Output of a DFT surrogate (not first-principles results)

With ML-r2SCAN shifted to the HSE06 gap, we obtain for SrAs2O4 [I4_1] a direct-transition absorption coefficient α(589 nm) of 0.0 per μm.
Calculations on C18H16As6 [Fm-3m] with ML-r2SCAN+rVV10 shifted to the HSE06 gap yield a direct-transition absorption coefficient α(589 nm) of 0.0 per μm.
With ML-r2SCAN+U shifted to the HSE06 gap, we obtain for Cs3Sc2CrO6 [C2/m] a direct-transition absorption coefficient α(589 nm) of 0.0 per μm.
Calculations on SrSbAsO6 [P312] with ML-r2SCAN+rVV10 shifted to the HSE06 gap yield a direct-transition absorption coefficient α(589 nm) of 0.0 per μm.